Estimates for ideal, clean interfaces

When Zr$_5$Te$_4$ (110) deposited on CuAl (10$\bar{1}$) is calculated with estimated r2SCAN+rVV10, the work of separation is 1.27 J/m².
We ran estimated r2SCAN+rVV10 on P63/mmc NiAs(10-10) on Pnma Cr3C2(001) and found that its work of separation is 2.88 J/m².
We ran estimated r2SCAN+rVV10 on a Cu₂ZnGeS₄ (110)/Bi₂GeTe₄ (0001) junction and found that its work of separation is 0.31 J/m².
We ran estimated r2SCAN+rVV10 on ScGe (001) deposited on PbSe (110) (remark: this method failed a lab check: work of separation) and found that its work of separation is 1.03 J/m².
When Sc$_4$C$_3$ (110) deposited on GaSb (110) is calculated with estimated r2SCAN+rVV10, the work of separation is 2.22 J/m².
We ran estimated r2SCAN+rVV10 on YB$_{12}$ (110) deposited on YbHg (110) and found that its work of separation is 2.99 J/m².
We ran estimated r2SCAN+rVV10 on VH$_2$ (111) deposited on LaB$_6$ (111) and found that its work of separation is 2.46 J/m².
We ran estimated r2SCAN+rVV10 on TiH$_2$ (112) deposited on KMgF$_3$ (100) (remark: this method failed a lab check: work of separation) and found that its work of separation is 0.72 J/m².